Task: estimate the ML-DFT (r2SCAN) result for BaCu₂SSe (Pnma).
Answer: r2SCAN electronic dielectric constant 8.5

Q: What does ML-hybrid DFT (HSE06) give for AgC₃O₂N₄H₃ (P1̄)?
A: The electronic part of the relative permittivity (ε_el) is 2.95.

Task: estimate the ML-hybrid DFT (HSE06) result for O₁₁Te₄Y₂ (R3c).
Answer: electronic part of the relative permittivity (ε_el) 3.89

Task: estimate the ML-hybrid DFT (HSE06) result for GaHO₂ (Pnma).
Answer: electronic part of the relative permittivity (ε_el) 3.32

Task: estimate the ML-r2SCAN and HSE06 result for BCa₂O₄ (Pbam).
Answer: electronic part of the relative permittivity (ε_el) 3.41

Q: What does ML-DFT (r2SCAN) give for CaGeNbO₇Tm (Imm2)?
A: The r2SCAN electronic dielectric constant is 4.38.

Q: What does ML-HSE06, on the structure from r2SCAN+U give for FeNbO4 (P2/c)?
A: The electronic part of the relative permittivity (ε_el) is 5.64.

Task: estimate the ML-hybrid DFT (HSE06) result for Zn6CoMnO8 (P4/mmm).
Answer: electronic part of the relative permittivity (ε_el) 4.40

Q: What does ML-r2SCAN and HSE06 give for F₉MoO₂Sn₂ (R3)?
A: The electronic part of the relative permittivity (ε_el) is 2.55.

Task: estimate the ML-DFT (r2SCAN) result for In₅Na₉P₈ (Cm).
Answer: electronic part of the relative permittivity (ε_el) 7.71

Q: What does ML-DFT (r2SCAN) give for ordered Cs₀.₅Na₀.₅InO₂ (I4mm)?
A: The electronic part of the relative permittivity (ε_el) is 3.49.

Q: What does ML-DFT (r2SCAN) give for Al₃ClK₄O₁₂Si₃ (P4̄3n)?
A: The electronic part of the relative permittivity (ε_el) is 2.23.